Formula & Symmetry & Theory & Longitudinal sound velocity [km s⁻¹] \\
\hline
Al$_{3}$Sn$_{2}$Co$_{2}$ & C2/m & ML-DFT-r2SCAN & 5.25 \\
Cu$_{8}$N$_{3}$Cl$_{3}$O$_{2}$ & P2 & ML-DFT-r2SCAN & 4.22 \\
Ti4CoMo6W & R-3m & ML-DFT-r2SCAN & 5.84 \\
KCu$_{3}$P$_{3}$O$_{8}$F$_{6}$ & C2/c & ML-DFT-r2SCAN & 4.01 \\
Ag2Ba & Cmcm & ML-DFT-r2SCAN & 2.87 \\
SrLa$_{2}$Ta$_{2}$N$_{6}$ & I4/mmm & ML-DFT-r2SCAN & 5.61 \\
YbIn$_{2}$IrS$_{2}$ & P1 & ML-r2SCAN+rVV10 & 3.76 \\
Mg3Zr2Mn3Au9 & P3m1 & ML-DFT-r2SCAN & 3.71 \\
Y$_{4}$GaBiS$_{2}$ & Cmmm & ML-r2SCAN+rVV10 & 4.77 \\
Ti$_{6}$CN & P$\bar{3}$1c & ML-DFT-r2SCAN & 7.23 \\
Sc$_{6}$Mg$_{5}$Sn & Cmmm & ML-DFT-r2SCAN & 5.64 \\
Ca$_{6}$Sn$_{2}$NF & C2 & ML-DFT-r2SCAN & 5.21 \\
ZrZn$_{3}$Al$_{2}$ & Cmcm & ML-DFT-r2SCAN & 5.58 \\
ScGa$_{6}$Al$_{2}$ & P2$_{1}$/c & ML-DFT-r2SCAN & 4.41 \\
Li$_{2}$SrThSe$_{4}$ & P2/m & ML-r2SCAN+rVV10 & 3.69 \\
LiSnP & P6$_{3}$mc & ML-r2SCAN+rVV10 & 4.23 \\
SrNiGe & P4/nmm & ML-DFT-r2SCAN & 3.68 \\
Ac$_{2}$YZr$_{6}$Te$_{8}$S$_{4}$ & Pmma & ML-DFT-r2SCAN & 4.29 \\
TiPt$_{6}$Sn$_{5}$ & C2/m & ML-DFT-r2SCAN & 3.99 \\
CuZn$_{8}$ & I4/mmm & ML-DFT-r2SCAN & 4.06 \\
C$_{16}$H$_{36}$N$_{4}$NiO$_{4}$P$_{2}$S$_{4}$ & P$\bar{1}$ & ML-r2SCAN+rVV10 & 3.65 \\
Nb$_{8}$Pt & I4/mmm & ML-DFT-r2SCAN & 5.32 \\
Sc$_{5}$Hf$_{3}$ & Pmn2$_{1}$ & ML-DFT-r2SCAN & 4.44 \\
Mo3Ir4Cu & Pmmm & ML-DFT-r2SCAN & 5.59 \\
Y$_{2}$RhAuAl$_{4}$ & Amm2 & ML-DFT-r2SCAN & 5.29 \\
Li$_{2}$La$_{4}$PuIn$_{6}$Ga$_{2}$ & C2/m & ML-DFT-r2SCAN & 3.65 \\
TiRuSi & Pnma & ML-DFT-r2SCAN & 6.76 \\
Zr$_{5}$Pt$_{10}$Se$_{21}$ & R32 & ML-DFT-r2SCAN & 3.13 \\
Sr$_{4}$Mg$_{3}$Rh$_{2}$ & C2/m & ML-DFT-r2SCAN & 3.41 \\
Tl$_{9}$SmS$_{6}$ & P2/c & ML-r2SCAN+rVV10 & 2.28 \\
LaBeNiAs$_{2}$ & P4/nmm & ML-DFT-r2SCAN & 4.95 \\
Ti2MoCo & Fm-3m & ML-DFT-r2SCAN & 6.08 \\